Estimates for ideal, clean interfaces

According to estimated r²SCAN+rVV10, the cubic HfRu(110)/orthorhombic RuSb2(010) interface (remark: this method failed a lab check: work of separation) has an ideal work of separation of 2.5 J/m².

At the estimated r²SCAN+rVV10 level, the cubic Sr3BiN(110)/rhombohedral RbPrSe2(10-14) interface shows an ideal work of separation of 0.7 J/m².

According to estimated r²SCAN+rVV10, the tetragonal YSi2(001)/monoclinic Sb2AsS2(20-1) interface (remark: this method failed a lab check: work of separation) has an ideal work of separation of 0.6 J/m².

According to estimated r²SCAN+rVV10, the cubic InP(110)/rhombohedral ZnTiO3(10-14) interface has an ideal work of separation of 0.8 J/m².

At the estimated r²SCAN+rVV10 level, the monoclinic Cu6Sn5(001)/tetragonal FePt(001) interface shows an ideal work of separation of 3.4 J/m².

At the estimated r²SCAN+rVV10 level, the cubic ZrIr3(100)/orthorhombic SrSnO3(001) interface (remark: this method failed a lab check: work of separation) shows an ideal work of separation of 2.7 J/m².

At the estimated r²SCAN+rVV10 level, the hexagonal Zn(0001)/trigonal Mg3Sb2(10-11) interface (remark: this method failed a lab check: work of separation) shows an ideal work of separation of 0.7 J/m².

At the estimated r²SCAN+rVV10 level, the cubic TaRuSb(100)/orthorhombic Ba2PdF6(100) interface shows an ideal work of separation of 1.7 J/m².